Properties predicted by machine learning for possibly hypothetical materials (not first-principles results):

ML-r²SCAN run on a-SiO2/(Bi,Hg)Ox/a-HfO2 (Bi:Hg = 75:25 in the interlayer) (remark: a learned potential made the glass; this method failed a lab check; the HfO2 is largely crystalline) finished: threshold shift = -0.79 V
ML-r²SCAN run on a-SiO2/(Ga,Gd)Ox/a-HfO2 (Ga:Gd = 75:25 in the interlayer) (remark: a learned potential made the glass; this method failed a lab check; the HfO2 is largely crystalline) finished: threshold shift = -0.06 V
ML-r²SCAN run on a-SiO2/(Nb,Eu)Ox/a-HfO2 (Nb:Eu = 75:25 in the interlayer) (remark: a learned potential made the glass; this method failed a lab check; the HfO2 is largely crystalline) finished: threshold shift = -0.21 V
ML-r²SCAN run on amorphous SiO2/HfO2 with an oxide layer of 75% Lu and 25% Ta (remark: a learned potential made the glass; this method failed a lab check; the HfO2 is largely crystalline) finished: threshold shift = -0.14 V
ML-r²SCAN run on amorphous SiO2/HfO2 with an oxide layer of 75% Mo and 25% Na (remark: a learned potential made the glass; this method failed a lab check; the HfO2 is largely crystalline) finished: threshold shift = -0.76 V
ML-r²SCAN run on a-SiO2/(Sr,Pr)Ox/a-HfO2 (Sr:Pr = 75:25 in the interlayer) (remark: a learned potential made the glass; this method failed a lab check; the HfO2 is largely crystalline) finished: threshold shift = -1.05 V
ML-r²SCAN run on amorphous SiO2/HfO2 with an oxide layer of 50% Cs and 50% Na (remark: a learned potential made the glass; this method failed a lab check; the HfO2 is largely crystalline) finished: threshold shift = -2.05 V
ML-r²SCAN run on a-SiO2/(Nb,Ce)Ox/a-HfO2 (Nb:Ce = 75:25 in the interlayer) (remark: a learned potential made the glass; this method failed a lab check; the HfO2 is largely crystalline) finished: threshold shift = -0.38 V
ML-r²SCAN run on a-SiO2/(Nb,La)Ox/a-HfO2 (Nb:La = 50:50 in the interlayer) (remark: a learned potential made the glass; this method failed a lab check; the HfO2 is largely crystalline) finished: threshold shift = -0.37 V
ML-r²SCAN run on a-SiO2/(Nd,Zr)Ox/a-HfO2 (Nd:Zr = 50:50 in the interlayer) (remark: a learned potential made the glass; this method failed a lab check; the HfO2 is largely crystalline) finished: threshold shift = -0.35 V
ML-r²SCAN run on a-SiO2/(Al,Sr)Ox/a-HfO2 (Al:Sr = 75:25 in the interlayer) (remark: a learned potential made the glass; this method failed a lab check; the HfO2 is largely crystalline) finished: threshold shift = -0.29 V
ML-r²SCAN run on amorphous SiO2/HfO2 with an oxide layer of 75% W and 25% Dy (remark: a learned potential made the glass; this method failed a lab check; the HfO2 is largely crystalline) finished: threshold shift = -0.20 V
ML-r²SCAN run on amorphous SiO2/HfO2 with an oxide layer of Tb (remark: a learned potential made the glass; this method failed a lab check; the HfO2 is largely crystalline) finished: threshold shift = -0.41 V
ML-r²SCAN run on a-SiO2/(Ce,Po)Ox/a-HfO2 (Ce:Po = 50:50 in the interlayer) (remark: a learned potential made the glass; this method failed a lab check; the HfO2 is largely crystalline) finished: threshold shift = -0.71 V
ML-r²SCAN run on a-SiO2/(Y,V)Ox/a-HfO2 (Y:V = 75:25 in the interlayer) (remark: a learned potential made the glass; this method failed a lab check; the HfO2 is largely crystalline) finished: threshold shift = -0.31 V
ML-r²SCAN run on a-SiO2/(Pr,Sc)Ox/a-HfO2 (Pr:Sc = 50:50 in the interlayer) (remark: a learned potential made the glass; this method failed a lab check; the HfO2 is largely crystalline) finished: threshold shift = -0.40 V
ML-r²SCAN run on a-SiO2/(In,Dy)Ox/a-HfO2 (In:Dy = 75:25 in the interlayer) (remark: a learned potential made the glass; this method failed a lab check; the HfO2 is largely crystalline) finished: threshold shift = -0.20 V
ML-r²SCAN run on a-SiO2/(Ba,Be)Ox/a-HfO2 (Ba:Be = 75:25 in the interlayer) (remark: a learned potential made the glass; this method failed a lab check; the HfO2 is largely crystalline) finished: threshold shift = -1.16 V
ML-r²SCAN run on a-SiO2/(Be,Y)Ox/a-HfO2 (Be:Y = 75:25 in the interlayer) (remark: a learned potential made the glass; this method failed a lab check; the HfO2 is largely crystalline) finished: threshold shift = -0.07 V
ML-r²SCAN run on amorphous SiO2/HfO2 with an oxide layer of 50% Ac and 50% Sc (remark: a learned potential made the glass; this method failed a lab check; the HfO2 is largely crystalline) finished: threshold shift = -0.41 V
ML-r²SCAN run on a-SiO2/(P,Mg)Ox/a-HfO2 (P:Mg = 75:25 in the interlayer) (remark: a learned potential made the glass; this method failed a lab check; the HfO2 is largely crystalline) finished: threshold shift = -0.41 V
ML-r²SCAN run on a-SiO2/(Nd,Sm)Ox/a-HfO2 (Nd:Sm = 75:25 in the interlayer) (remark: a learned potential made the glass; this method failed a lab check; the HfO2 is largely crystalline) finished: threshold shift = -0.56 V
ML-r²SCAN run on a-SiO2/(Nb,Sc)Ox/a-HfO2 (Nb:Sc = 75:25 in the interlayer) (remark: a learned potential made the glass; this method failed a lab check; the HfO2 is largely crystalline) finished: threshold shift = -0.14 V
ML-r²SCAN run on amorphous SiO2/HfO2 with an oxide layer of 50% Li and 50% Mg (remark: a learned potential made the glass; this method failed a lab check; the HfO2 is largely crystalline) finished: threshold shift = -0.66 V
ML-r²SCAN run on amorphous SiO2/HfO2 with a dipole layer of Tm oxide (remark: a learned potential made the glass; this method failed a lab check; the HfO2 is largely crystalline) finished: threshold shift = -0.24 V
ML-r²SCAN run on a-SiO2/(W,B)Ox/a-HfO2 (W:B = 75:25 in the interlayer) (remark: a learned potential made the glass; this method failed a lab check; the HfO2 is largely crystalline) finished: threshold shift = -0.21 V
ML-r²SCAN run on amorphous SiO2/HfO2 with an oxide layer of 50% Tl and 50% Ti (remark: a learned potential made the glass; this method failed a lab check; the HfO2 is largely crystalline) finished: threshold shift = -0.64 V
ML-r²SCAN run on amorphous SiO2/HfO2 with an oxide layer of 75% Ge and 25% Rb (remark: a learned potential made the glass; this method failed a lab check; the HfO2 is largely crystalline) finished: threshold shift = -0.70 V
ML-r²SCAN run on a-SiO2/(Pr,Y)Ox/a-HfO2 (Pr:Y = 75:25 in the interlayer) (remark: a learned potential made the glass; this method failed a lab check; the HfO2 is largely crystalline) finished: threshold shift = -0.57 V
ML-r²SCAN run on a-SiO2/(Pr,Al)Ox/a-HfO2 (Pr:Al = 75:25 in the interlayer) (remark: a learned potential made the glass; this method failed a lab check; the HfO2 is largely crystalline) finished: threshold shift = -0.48 V
ML-r²SCAN run on a-SiO2/(Pm,Te)Ox/a-HfO2 (Pm:Te = 75:25 in the interlayer) (remark: a learned potential made the glass; this method failed a lab check; the HfO2 is largely crystalline) finished: threshold shift = -0.53 V
ML-r²SCAN run on a-SiO2/(Li,Ho)Ox/a-HfO2 (Li:Ho = 50:50 in the interlayer) (remark: a learned potential made the glass; this method failed a lab check; the HfO2 is largely crystalline) finished: threshold shift = -0.66 V